# Properties predicted by machine learning for materials that may not exist (not first-principles results)

We ran ML-hybrid DFT (HSE06) on Cr$_3$SnN in No. 115 and found that its estimated band gap is 0.0 eV. When Pa$_2$MoO$_8$ in No. 14 is calculated with ML-hybrid DFT (HSE06), the estimated band gap is 3.7 eV. We ran ML-DD-r²SCANH with spin-orbit coupling on Mg$_2$V$_2$In$_2$Ga$_2$S$_{11}$ in No. 11 and found that its estimated band gap is 1.8 eV. We ran ML-hybrid DFT (HSE06) on Zn$_2$MnAsSe$_4$ in No. 19 and found that its estimated band gap is 1.7 eV. When Cd$_3$Zn$_7$F$_{20}$ in No. 65 is calculated with ML-hybrid DFT (HSE06), the estimated band gap is 5.4 eV. We ran ML-GW (G0W0@r²SCAN) on AgAlTe2 in I-42d and found that its estimated band gap is 2.3 eV. We ran ML-hybrid DFT (HSE06) on TaTiTl$_2$Cd$_{17}$RhAu in No. 6 and found that its estimated band gap is 0.0 eV. When orthorhombic Cl1 K2 Na1 Se2 Te1 in Amm2 is calculated with ML-hybrid DFT (HSE06), the estimated band gap is 1.4 eV. We ran ML-hybrid DFT (HSE06) on Tb$_2$MgS$_4$ in No. 29 (remark: 4f levels left out) and found that its estimated band gap is 2.2 eV. When GaAsO3 in C2/c is calculated with an ML model of an optimally tuned hybrid with spin-orbit coupling, the estimated band gap is 5.7 eV. When BaZr(PO$_4$)$_2$ in No. 12 is calculated with ML-hybrid DFT (HSE06), the estimated band gap is 6.1 eV. When TiV$_2$O$_6$ in No. 150 is calculated with ML-hybrid DFT (HSE06), the estimated band gap is 1.9 eV. When Ag$_2$SiSe$_3$ in No. 14 is calculated with ML-hybrid DFT (HSE06), the estimated band gap is 1.8 eV. When B$_2$MgNbO$_6$ in No. 148 is calculated with ML-hybrid DFT (HSE06), the estimated band gap is 2.0 eV. We ran ML-hybrid DFT (HSE06) on Ag$_2$NaLuF$_6$ in No. 225 and found that its estimated band gap is 4.2 eV. When Rb$_2$Ce$_2$PuS$_6$ in No. 12 is calculated with ML-hybrid DFT (HSE06), the estimated band gap is 0.4 eV. When HfSnO$_4$ in No. 13 is calculated with ML-hybrid DFT (HSE06), the estimated band gap is 5.3 eV. We ran ML-hybrid DFT (HSE06) on AgRbS in No. 129 and found that its estimated band gap is 1.8 eV. We ran ML-hybrid DFT (HSE06) on GaSiH$_3$CO$_3$ in No. 163 and found that its estimated band gap is 6.3 eV. We ran ML-hybrid DFT (HSE06) on Si$_{11}$H$_9$F$_3$SbS in No. 2 and found that its estimated band gap is 2.5 eV. We ran ML-hybrid DFT (HSE06) on C$_{13}$H$_{13}$NO$_2$S in No. 2 and found that its estimated band gap is 4.0 eV. When AlClF$_4$ in No. 14 is calculated with ML-hybrid DFT (HSE06), the estimated band gap is 4.8 eV. When NaCuAsO$_4$ in No. 14 is calculated with ML-hybrid DFT (HSE06), the estimated band gap is 4.0 eV. We ran ML-hybrid DFT (HSE06) on LaBiO3 in P321 and found that its estimated band gap is 4.0 eV. When NaSc2AsS2 in R-3m is calculated with ML-HSE06 with spin-orbit coupling, the estimated band gap is 0.8 eV. When BaPaBr$_6$ in No. 157 is calculated with ML-hybrid DFT (HSE06), the estimated band gap is 3.3 eV. We ran ML-hybrid DFT (HSE06) on RaNp$_3$BeO$_{10}$ in No. 123 and found that its estimated band gap is 2.2 eV. When CsH$_{15}$O$_8$ in No. 216 is calculated with ML-hybrid DFT (HSE06), the estimated band gap is 6.6 eV. We ran ML-GW (G0W0@r²SCAN) on Sr$_{16}$RuV$_7$O$_{32}$ in No. 12 and found that its estimated band gap is 0.9 eV. When C$_{13}$H$_{16}$N$_4$OS in No. 2 is calculated with ML-hybrid DFT (HSE06), the estimated band gap is 3.8 eV. We ran ML-hybrid DFT (HSE06) on ScRhO$_3$ in No. 161 and found that its estimated band gap is 3.1 eV. We ran ML-hybrid DFT (HSE06) on Y$_2$LaBiO$_6$ in No. 148 and found that its estimated band gap is 4.2 eV.